Rough figures, taken from calculations and perturbed at random

approximate hybrid DFT (HSE06) run on monoclinic hafnium(IV) oxide in P21/c, Ti–C defect pair (Ti_Hf–C_O) finished: binding energy (positive if they attract) (between neutral defects) = 0.99 eV